Q: What does ML-HSE06 with spin–orbit coupling give for the junction between In0.9375Ga0.0625Sb and In0.25Al0.75Sb on a (001) In0.375Al0.625Sb substrate (remark: this method failed a lab check)?
A: The valence band offset of In0.9375Ga0.0625Sb with respect to In0.25Al0.75Sb is 0.45 eV.

Task: estimate the ML-r²SCAN+rVV10 result for Sc6AlCl12 (space group R-3).
Answer: formation energy from the elements -2.12 eV/atom